# Estimates from a network trained on simulations for possibly hypothetical materials (not first-principles results)

C2/m CoGe(001) on I-42d ZnGeP2(110), fit 2 by ML-r²SCAN+rVV10 with HSE06 band edges (remark: this method failed a lab check) => Schottky barrier Φn 1.21 eV
two-layer InSe by ML-r²SCAN+rVV10 (remark: this method failed a lab check) => work of separation 0.240 J/m2
amorphous CoSiO3/Si3Ge by ML-r²SCAN with hybrid band edges (remark: a learned potential made the glass; this method failed a lab check) => Ec(CoSiO3) - Ec(Si3Ge) 2.09 eV
Y2Si2O7 in C2/m, No. 12, Li at an interstitial site by an ML model of the study of a defect (r²SCAN, against HSE06's band edges) (remark: further charges may be stable) => defect formation energy at mid-gap under the most favorable growth conditions -0.23 eV
CaCuYTe3(011) in Cmcm, No. 63, from the bulk band edges by ML-r²SCAN+rVV10 => VBM depth below vacuum 5.23 eV
Al2Cu3As2O10 in P-1 by ML-r2SCAN (remark: without LO-TO splitting) => top zone-centre optical mode 877 cm-1
amorphous ZrO2–Pb3Sn interface by ML-r2SCAN (remark: a learned potential made the glass) => work of adhesion Wad for rigid separation 0.27 J/m2
CdGa15As15Po in Cm, temperature: 300 by ML-r2SCAN => average lattice thermal conductivity κL at room temperature without isotope scattering (Boltzmann transport equation, r2SCAN) 11.6 W/m·K
NaCoO2 in R-3m, No. 166, absolute temperature 300 K by ML-r²SCAN+U => isotopically pure lattice thermal conductivity 44 W/m·K
Bi2MnInO6(010) in P2_1/c, No. 14 by ML-r2SCAN => VBM depth below vacuum 5.21 eV
Sr3Au4Ga4 in Immm, No. 71, neutral Ga vacancy defect, Ga-rich by ML-r2SCAN => E_f 0.95 eV
Os2Te3Sn(001) in P2_1, No. 4 by ML-r2SCAN => VBM depth below vacuum 4.74 eV
glassy Ti0.49Al0.29Si0.22O1.86 by ML-r²SCAN+rVV10 (remark: a learned potential made the glass) => energy of formation -3.17 eV/atom
PdSe(110) in P4_2/m, No. 84 by ML-RPBE => ΔE_CH3* (RPBE) 0.97 eV
V6H14Cl2MoN2O4 in P2_1, No. 4 by ML-r²SCAN+rVV10 => estimated bandgap energy 0.83 eV
Hg0.5Cd0.5S0.8125Te0.1875/Ga0.375In0.625As, (110) orientation, at the in-plane lattice constant of AlAs0.4375Sb0.5625 by ML-HSE06 + spin-orbit coupling (remark: this method failed a lab check) => Ev(Hg0.5Cd0.5S0.8125Te0.1875) - Ev(In0.625Ga0.375As) -0.51 eV